- non-crystalline Ta₁₅.₈P₉.₁Zr₄.₄O₇₀.₈: ML-DFT-r2SCAN (remark: a learned potential made the glass) total dielectric constant (electronic + ionic) 13.1
- (011̄2) Ti₅Mo₂ surface (space group R3̄m, rhombohedral): ML-DFT-r2SCAN E_surf 2.17 J/m²
- ZnHg₂Te₃ (space group Cc, monoclinic): ML-DFT-r2SCAN shear modulus 16.8 GPa
- non-crystalline Al₃₇.₃B₅La₃.₂O₂₇.₃N₂₇.₃: ML-r²SCAN+rVV10 (remark: a learned potential made the glass) ΔE_form -2.21 eV per atom
- cubic VN (100)/tetragonal AgYTe₂ (100) stack: ML-r²SCAN+rVV10 with HSE06 band edges (remark: this method failed a lab check) ΦBn 0.36 eV
- Cu, isolated Ba impurity: ML-DFT-r2SCAN solution energy E_sol (elemental solute reference) 4.31 eV
- (100) CsRbSi₂Te₄ surface (space group Fmm2, orthorhombic): ML-DFT-r2SCAN E_surf 0.11 J/m²
- LaGa0.75Sc0.25O3/Ba0.5Pb0.5TiO3 on LaGa0.5Sc0.5O3(001): an ML model of a dielectric-dependent hybrid + SOC (remark: this method failed a lab check) CBM of Ba₀.₅Pb₀.₅TiO₃ relative to LaGa₀.₇₅Sc₀.₂₅O₃ -2.96 eV
- La₂CoAgN (space group P4/mmm, tetragonal), interchange of one Ag atom and one Co atom, charge: 0: ML-DFT-r2SCAN antisite pair formation energy (nearby sites) 1.42 eV
- non-crystalline Si₁₉Ta₇.₃La₇O₆₆.₇: ML-r²SCAN+rVV10 (remark: a learned potential made the glass) ΔE_form -3.16 eV per atom
- YAg₃Te₃ (space group R3̄, rhombohedral): ML-r²SCAN+rVV10 me* 0.34 m_0
- Rb₈AuIn₁₁ (space group R3̄c, rhombohedral), temperature: 300: ML-DFT-r2SCAN isotopically pure average lattice thermal conductivity at 300 K (r2SCAN, BTE) 0.256 W m-1 K-1
- monolayer α-In2Se3 (tetrahedral In down) on Pt3Sn(111): ML-r²SCAN+rVV10 unrelaxed work of adhesion 0.49 J/m²
- N-ended Ta₂N (0001) with a Ni (111) overlayer: ML-r²SCAN+rVV10 (remark: this method failed a lab check) separation work 2.76 J/m²
- Ca₂Pd₃O₈ (space group P1, triclinic), neutral calcium monovacancy, under calcium-rich conditions: ML-r²SCAN+U energy of formation 9.15 eV
- glassy B0.79Nb0.21O1.71: ML-r²SCAN+rVV10 (remark: a learned potential made the glass) modulus of elasticity 40.3 GPa
- amorphous Sb30Ge46Se24: ML-r²SCAN with HSE06's shift (remark: a learned potential made the glass; this method failed a lab check) predicted optical band gap (Tauc) 0.30 eV
- Na2Ce2SnS6 (space group C2/m): ML-r²SCAN+rVV10 formation energy -1.60 eV per atom
- Zn₅TeS₄ (space group P3m1, trigonal): ML-DFT-r2SCAN electronic part of the relative permittivity at the r²SCAN level 6.01
- AuSr–amorphous HfO₂ interface: ML-DFT-r2SCAN (remark: a learned potential made the glass; this method failed a lab check) eWF 3.32 eV
- NaPb₂LaCl₈ (space group P2/m, monoclinic): ML-DFT-HSE06 predicted band gap 4.54 eV
- (013̄) InCuW₂O₈ surface (space group P1̄, triclinic): ML-DFT-r2SCAN valence band maximum below the vacuum level 5.71 eV
- orthorhombic RuP₂ (010)/tetragonal MgF₂ (100) interface: ML-r²SCAN+rVV10 with HSE06 band edges VBM of RuP₂ relative to MgF₂ 5.37 eV
- RaBeS₂ (space group I4̄2d, tetragonal): ML-DFT-HSE06 predicted band gap 3.35 eV